Estimates, from a fitted model

# ML-estimated band gap energy [electron volts]; ML-estimated highest phonon frequency [cm⁻¹]; ML-estimated enthalpy of formation from the elements [eV atom⁻¹]; ML-estimated total thermal conductivity [W/(cm K)]
EuCu2SiO4 = 2.3, 840, -2.32, 0.0233
Ce3N2Br4 = 2.7, 490, -2.21, 0.0226
Ta2Tl4O11 = 2.4, 800, -1.73, 0.0359
Na4Sr3Si2P6 = 1.9, 470, -0.85, 0.0234
RbEuP4O12 = 3.3, 1200, -2.72, 0.0298
CaSn(PO4)2 = 5.1, 1200, -2.65, 0.0368
K2CeAg2.92Li0.08Te4 [Pnma, no. 62] = 1.2, 200, -0.93, 0.0056
RbAgZrSe3 [Cmcm, no. 63] = 1.2, 220, -1.22, 0.0060